Learned estimates of DFT results for known or invented materials

According to ML-r2SCAN meta-GGA, monoclinic As2AuPd6Pt2Y [No. 8] has a localised surface plasmon Q factor (−ε1/ε2) for 633 nm light of 0.1.
According to ML-r2SCAN+rVV10, tetragonal NSbSr4Tc [No. 107] has a reflectance at a wavelength of 450 nm of 34 %.